According to ML-r²SCAN+rVV10 with HSE06 band edges, a Cu(100) [Fm-3m] contact to RbSmSe2(10-14) [R-3m] (remark: this method failed a lab check; 4f levels left out) has a hole injection barrier of 1.93 eV.

According to ML-r²SCAN, La2PtAuAl6 (P4mm, No. 99) has a hydrostatic bulk modulus of 94 GPa.

According to ML-r²SCAN, Hf3Fe2Cu (P4/mmm, No. 123) has a lowest plasmon frequency of 16.5 eV.

At the ML-r²SCAN+rVV10 level, Zr6TeSe2S3 (C2/m) shows a σ_abs/V for a small spherical nanoparticle in water at λ = 400–700 nm of 22.9 μm²/μm³.